ML-DFT-r2SCAN gives tetragonal NiRuTaPt (P4mm, tetragonal) a C44 of 147.9 GPa.
ML-DFT-r2SCAN gives orthorhombic Mn₅Co₆Al (Cmmm, orthorhombic) a C44 of 157.6 GPa.
ML-DFT-r2SCAN predicts that tetragonal Hf₁₀Ti₁₀Sn₅Sb₅Ru₂ (I422, tetragonal) has a C44 of 51.1 GPa.
ML-DFT-r2SCAN gives monoclinic Ni₃Zn (C2/m, monoclinic) a C44 of 113.0 GPa.
ML-DFT-r2SCAN predicts that cubic Sr₃Pb (Fm3̄m, cubic) has a C44 of 19.3 GPa.
ML-DFT-r2SCAN gives cubic V₄Ni₂C (Fd3̄m, cubic) a C44 of 117.5 GPa.
ML-DFT-r2SCAN gives orthorhombic FeRuSi (Pnma, orthorhombic) a C44 of 100.9 GPa.
ML-DFT-r2SCAN predicts that orthorhombic La₃Ge₄ (Immm, orthorhombic) has a C44 of 36.2 GPa.
ML-DFT-r2SCAN gives tetragonal Y₃Sc₅TiO₁₄ (P4̄m2, tetragonal) a C44 of 73.8 GPa.
ML-DFT-r2SCAN gives monoclinic Mg₂S (C2/m, monoclinic) a C44 of 30.7 GPa.
ML-r2SCAN+rVV10 predicts that monoclinic TmGe₆RhSe₈S (P2₁, monoclinic) has a C44 of 24.0 GPa.
ML-DFT-r2SCAN gives triclinic NbAuGa (P1, triclinic) a C44 of 64.5 GPa.
ML-DFT-r2SCAN gives Ba4Pd3 (I-43d) a C44 of 10.1 GPa.
ML-DFT-r2SCAN predicts that tetragonal Rh₂VGa (P4/mmm, tetragonal) has a C44 of 124.9 GPa.
ML-r2SCAN+rVV10 predicts that orthorhombic Rb₂O₂ (Immm, orthorhombic) has a C44 of 8.6 GPa.
ML-DFT-r2SCAN gives tetragonal Ca₈Pr₄Mg₂Pb₉Au (P4/mmm, tetragonal) a C44 of 26.7 GPa.
ML-DFT-r2SCAN gives tetragonal Dy₆U₆Co₁₆Ni₁₆Sn₃ (P4₂/mnm, tetragonal) a C44 of 54.3 GPa.
ML-DFT-r2SCAN gives orthorhombic Y₃Rh₂Zn₉ (Immm, orthorhombic) a C44 of 44.7 GPa.
ML-DFT-r2SCAN gives hexagonal MnAs₂O₆ (P6₃/mcm, hexagonal) a C44 of 34.1 GPa.
ML-DFT-r2SCAN predicts that LaMn6Ag4Bi10 (Cm) has a C44 of 21.0 GPa.
ML-DFT-r2SCAN gives orthorhombic Mg₂Rh₅B₄ (Pnma, orthorhombic) a C44 of 87.2 GPa.
ML-DFT-r2SCAN predicts that hexagonal HfNi₄B (P6/mmm, hexagonal) has a C44 of 85.0 GPa.
ML-DFT-r2SCAN gives monoclinic Ca₃Pt₂Sb₄ (C2/m, monoclinic) a C44 of 25.3 GPa.
ML-DFT-r2SCAN predicts that rhombohedral KTa(BO₃)₂ (R3, rhombohedral) has a C44 of 17.4 GPa.